Estimates from a network trained on simulations for known or invented materials (not first-principles results)

| Crystal | Theory | Remark | Work of separation [J/m²] |
|---|---|---|---|
| double-layer TaMoS3 | ML-r²SCAN+rVV10 | this method failed a lab check | 0.370 |
| double-layer Cu2WS4 | ML-r²SCAN+rVV10 | this method failed a lab check | 0.274 |
| double-layer NbAs2Cl2 | ML-r²SCAN+rVV10 | this method failed a lab check | 0.246 |
| bilayer Lu2Se2O | ML-r²SCAN+rVV10 | this method failed a lab check | 0.342 |